Estimates, from a fitted model

For each compound: ML-estimated band gap [eV]; ML-estimated high-frequency relative permittivity; ML-estimated thermal conductivity [W/(m K)]; ML-estimated nanoindentation hardness [GPa]; ML-estimated enthalpy of formation ΔH_f [eV/atom]
Sn2SeO5: 3.2, 3.9, 3.70, 4.7, -1.51
Ga1.97Cu0.03O3: 4.7, 3.5, 12.4, 13, -2.24
DyAl2O4Cl: 6.5, 3.2, 4.72, 6.7, -3.41
KYTe2: 2.4, 5.9, 2.20, 1.3, -1.61
Sb2Se1.6S1.4: 1.3, 14, 1.01, 0.79, -0.27
sodium titanium oxide (Na0.02Ti0.98O2): 3.2, 5.9, 6.3, 8, -3.26
LaBaInS4 (P21/m): 2.8, 5.8, 1.02, 2.5, -1.88
rubidium yttrium mercury fluoride (Rb2YHg2F9): 4.8, 2.3, 0.76, 1.6, -2.79
SrSiHgSe4: 2.6, 6.3, 0.56, 1.9, -1.00
mercury silver tin sulfide (HgAg2SnS4): 1.4, 7.1, 0.72, 1.3, -0.30
PHg3S4Cl: 2.6, 6.2, 0.482, 1.0, -0.39
Hg0.2In2.34Al0.06Li0.4Te4: 1.0, 8, 0.97, 1.5, -0.46
magnesium nickel fluoride (Mg0.9Ni0.1F2): 7.6, 1.8, 7.6, 4.4, -3.66
FeGa2: 0.34, 27, 3.23, 4.8, -0.16
Cr0.97Fe0.03OBr: 2.1, 4.8, 7.5, 4.7, -1.73
As2KS7Sm: 2.3, 5.5, 0.87, 1.6, -0.84
K2.94Na0.06Ta3B2O12: 4.2, 3.7, 2.39, 8, -2.85
La4Ni0.08Fe0.92Sb2S10: 1.0, 7.4, 0.97, 2.5, -1.62
B6Li0.4Mn0.6Si: 1.8, 9, 15.0, 25, -0.21
Sr2NdPO6: 5.7, 3.4, 1.78, 7.0, -3.36
NaGeAsS: 2.0, 6.5, 2.32, 2.4, -0.56
BBr2.99Cl0.01: 4.6, 3.3, 1.69, 0.8, -0.61
Pd2GeO4: 1.9, 6.0, 10.7, 9, -1.18
KSrP0.8Sb0.2S4: 3.3, 4.2, 1.02, 1.4, -1.33
FeN0.08C0.92O3 (R-3c, No. 167): 3.0, 3.5, 4.66, 3.6, -1.54
Rb2KIn0.48Sb0.52Br6: 2.6, 3.1, 0.312, 0.58, -1.52
AlTl2In2SbSe7: 1.8, 7.4, 0.335, 1.1, -0.58
MgGa4P4Se (R3m): 2.3, 8, 11.8, 6.6, -0.68
potassium aluminum gallium telluride (K10Al9Ga3Te18): 2.2, 5.3, 0.72, 1.3, -0.91
Ca2Fe0.92O6OsZn0.08: 1.2, 6.2, 3.68, 10, -2.28
Hg3La2(SCl4)2: 3.8, 4.0, 0.51, 0.77, -1.63
bismuth palladium copper oxide (Bi2Pd0.9Cu0.1O4): 1.4, 6.0, 2.33, 3.0, -1.15